Approximate values: calculated results with some random noise added.

Our approximate HSE06 hybrid DFT estimate of the pair binding energy (neutral defects, positive if bound) for Hf_{Al}-Va_{Al} in α-Al2O3 (remark: v_Al can rearrange into a lower defect) is about 6.6 eV.
With approximate r2SCAN meta-GGA, the [0 0 1] migration barrier for Pt diffusing interstitially in HfSiO4 (I41/amd, zircon-type, q=0) is about 1.11 eV.
At the approximate HSE06+SOC level, the segregation energy ΔE_seg vs. bulk for sample 1 of the a-Ti0.50(Si,Ge)0.50/Si0.5Ge0.5 contact stack with S-for-Ge substitution in the amorphous layer (site 6, local environment: 3 Ti, 4 Ge) is -2.45 eV.
The approximate HSE06 (VASP, unrelaxed) functional places the n-SBH change for Sn for Si in plane 1 (site 1, with 2 Ge and 2 Si as neighbours) at a contact of amorphous Ti0.33(Si,Ge)0.67 on Si0.5Ge0.5, sample 2 at about 0.05 eV.
Within the approximate PBE0 approximation, the trap level E_t − E_v (0/-) for N_{O}-Zr_{Al} in alpha-Al2O3 (R-3c) takes the value about 7.26 eV.
For Va_{Ti}-H_{i} in anatase TiO2 (remark: the host may rearrange around v_Ti–H_i(+1); the host may rearrange around v_Ti–H_i(0)), approximate HSE06 hybrid DFT gives the metastable trap depth E_c − E_t (+/0) as about 1.3 eV.
The short answer is that the approximate r2SCAN meta-GGA activation barrier for 3D migration (upper bound) for Ni migration by the interstitial mechanism in GeO2 (P3121, α-quartz, charge +1, unpaired electrons: 1) is 0.6 eV.
The value we adopt for the approximate HSE06 hybrid DFT dopant energy in bulk Al0.25Ga0.75N relative to bulk GaN of Al0.25Ga0.75N on GaN(0001) with H incorporated interstitially at the interface (incorporated dose: 2.85x10^14 at/cm2) is -0.10 eV.
The approximate PBE0 functional places the trap level E_t − E_v (2+/+) for Va_{Ca}-F_{i} in fluorite CaF2 (remark: the host may rearrange around v_Ca–F_i(+2); the host may rearrange around v_Ca–F_i(+1)) at 1.27 eV.
Checked the approximate HSE06 hybrid DFT metastable trap depth E_c − E_t (2+/+) for N_{O}-Y_{Al} in α-Al2O3 and got about 7.1 eV.
